Values estimated by a neural network (not calculations).

As4 Ca3 Mn12 O28 (P1) by ML-r2SCAN+U -> energy of the lowest non-ferromagnetic order relative to the ferromagnetic state -21 meV per magnetic atom
Cu2 Mg4 N18 Ti9 W1 (I4mm) by ML-DFT-r2SCAN -> energy of the lowest non-ferromagnetic order relative to the ferromagnetic state -2 meV per magnetic atom
Cu3 Fe1 K4 O8 (R-3m) by ML-r2SCANh -> energy of the lowest non-ferromagnetic order relative to the ferromagnetic state -5 meV per magnetic atom
Ge1 Ni3 O5 (P-3) by ML-r2SCAN+U -> energy of the lowest non-ferromagnetic order relative to the ferromagnetic state -47 meV per magnetic atom
Cu2 Ni1 O3 (Pmmn) by ML-r2SCAN+U -> energy of the lowest non-ferromagnetic order relative to the ferromagnetic state -96 meV per magnetic atom
Ba3Ra3CuAgO10 (P4/mmm) by ML-DFT-r2SCAN -> energy of the lowest non-ferromagnetic order relative to the ferromagnetic state -4 meV per magnetic atom
C27 Mn1 Si26 (P4/mmm) by ML-DFT-r2SCAN -> energy of the lowest non-ferromagnetic order relative to the ferromagnetic state -6 meV per magnetic atom
Cu3 Hf1 O4 (P-1) by ML-DFT-r2SCAN -> energy of the lowest non-ferromagnetic order relative to the ferromagnetic state -15 meV per magnetic atom